SbAsSe₃ (space group C2, no. 5)
functional: ML-r2SCAN+rVV10
shear modulus: 12.4 GPa

In0.5Al0.5As/InAs on GaAs0.0625Sb0.9375(001)
functional: ML-HSE06 + SOC
remark: this method failed a lab check
hole barrier from the first layer into the second: -0.12 eV

Y₃AsSe(013) surface (space group Pnma, no. 62)
functional: ML-RPBE
adsorption energy of C by RPBE: 1.13 eV

Y₈Nb₆Sb₂Se₉S₃N₃ (space group P3m1, no. 156)
functional: ML-r2SCAN+rVV10
estimated band gap: 0.00 eV

Fm-3m NiSi2(111) on Pnnm InS(010)
functional: ML-r2SCAN+rVV10 with HSE06 band edges
remark: this method failed a lab check
electron barrier: 0.88 eV

SrZrCaTe₄(001) surface (space group P2/m, no. 10), from the bulk band edges
functional: ML-r2SCAN+rVV10
ionization potential: 2.71 eV

BaAu₂O₄ (space group I4₁/a, no. 88), Mn_Ba
functional: an ML model of the study of a defect (r2SCAN, against HSE06's band edges)
remark: further charges may be stable
defect's formation energy in mid-gap, under the growth that favours it: 3.05 eV

Ti3V2Re6AsW12 (space group Pmm2)
functional: ML-r²SCAN
bulk modulus: 295 GPa

Cd2SeS (space group P3m1), N on S's site, in the growth that favours it most
functional: ML-r2SCAN+rVV10 with HSE06 band edges
remark: further charges may be stable
formation energy with Fermi level in mid gap: 2.95 eV

Ta₂In₇Sn₃Se₉S₄ (space group P6₃/mmc, no. 194)
functional: ML-r²SCAN
formation energy: -0.64 eV per atom

Mn₄V₈Sn₃Si (space group R3̄m, no. 166)
functional: ML-r²SCAN
plasma frequency: 2.20 eV

amorphous La-Nb-Si-O (cation ratio La:Nb:Si = 59:37:4)
functional: ML-r²SCAN
remark: a learned potential made the glass
static dielectric constant: 22.6

HoMg(100) (Pm3̄m) deposited on BaZnOS(010) (Cmcm), coincidence cell 2
functional: ML-r2SCAN+rVV10
remark: this method failed a lab check
work of separation: 1.22 J/m²

tetragonal Heusler Rh₂FeSb, migration of the Rh vacancy, path: the easiest
functional: ML-r2SCAN on a learned potential's paths
migration barrier: 2.09 eV

PdBi₂/single-layer ZrS₂
functional: ML-r2SCAN+rVV10 with HSE06 band edges
remark: this method failed a lab check
electron barrier: 0.28 eV

RbNaZnP₂O₇ (space group P2₁/c, no. 14)
functional: ML-r²SCAN
formation energy: -2.36 eV per atom

NiY4O12 (space group C2/m)
functional: ML-HSE06
estimated band gap: 2.54 eV

Tl(0001)/single-layer ZrSe₂
functional: ML-r2SCAN+rVV10 with HSE06 band edges
remark: this method failed a lab check
electron barrier: 0.21 eV

junction between β-In₁.₇₅Al₀.₂₅O₃ and β-In₀.₂₅Al₀.₇₅GaO₃, pseudomorphic on β-Ga₂O₃(2̄01)
functional: an ML model of a dielectric-dependent hybrid + SOC
remark: this method failed a lab check
hole barrier from the first layer into the second: 0.65 eV

Sb(0001)/single-layer MoS₂
functional: ML-r2SCAN+rVV10
unrelaxed work of separation: 0.26 J/m²

Ni2PdF5 (space group C2/c)
functional: ML-r²SCAN
remark: without LO-TO splitting
highest zone-center phonon frequency: 506 cm⁻¹

junction between Ge₀.₅₆₂₅Si₀.₄₃₇₅ and FeAs, pseudomorphic on Ge(110)
functional: ML-HSE06 + SOC
remark: this method failed a lab check
hole barrier from the first layer into the second: 0.50 eV

Cd4Se3Te (space group Pmn21), Se on Cd's site
functional: ML-r2SCAN+rVV10 with HSE06 band edges
remark: further charges may be stable
transition level above valence band (+1/0): 0.33 eV

amorphous silicon-phosphorus (72 at.% Si and 28 at.% P, 2.482 g/cm3)
functional: ML-r²SCAN
remark: a learned potential made the glass
static dielectric constant: 17.1

amorphous Si₂₃.₁Al₁₈.₂O₂₉.₄N₂₉.₄
functional: ML-r²SCAN
remark: a learned potential made the glass
static dielectric constant: 8.1

junction between MgTe₀.₆₂₅S₀.₃₇₅ and Mg₀.₀₆₂₅Zn₀.₉₃₇₅Te, pseudomorphic on InP(001)
functional: ML-HSE06 + SOC
remark: this method failed a lab check
electron barrier from the first layer into the second: 0.17 eV

interface between W(110) and SrO-terminated SrTiO₃(001)
functional: ML-r2SCAN+rVV10
remark: this method failed a lab check
work of separation: 1.15 J/m²

amorphous magnesium-lanthanum-tellurium (43 at.% Mg, 15 at.% La and 42 at.% Te)
functional: ML-r2SCAN with HSE06's shift
remark: a learned potential made the glass; this method failed a lab check
estimated Tauc gap: 2.35 eV

P₄N₃Cl₁₁ (space group R3, no. 146)
functional: ML-r2SCAN and r2SCAN+rVV10
static dielectric constant: 4.26

Ta₂VRu₃ (space group Pmma, no. 51)
functional: ML-r²SCAN
plasma frequency: 3.48 eV

amorphous Mg-doped GeO₂ (19 cation % Mg)
functional: ML-r2SCAN+rVV10
remark: a learned potential made the glass
formation energy: -1.90 eV/atom

SrTc₁₂Ni₆Sn₂Os₉ (space group Immm, no. 71)
functional: ML-r²SCAN
estimated band gap: 0.00 eV